Estimates for ideal, clean interfaces

film of NbAu2 (10-11) on Co2Al9 (101) by surrogate r2SCAN+rVV10 -> ideal work of separation 3.22 J m-2
film of NbAu2 (11-20) on Ir3Si (110) by surrogate r2SCAN+rVV10 -> ideal work of separation 4.91 J m-2
Fm-3m NbN(100) on C2/m Nb6C5(11-1) by surrogate r2SCAN+rVV10 -> ideal work of separation 2.9 J m-2
Ru (0001) bonded to V-terminated V3Si (111) by surrogate r2SCAN+rVV10 (remark: this method has passed no lab check, and failed one on pairs that react) -> ideal work of separation 5.18 J m-2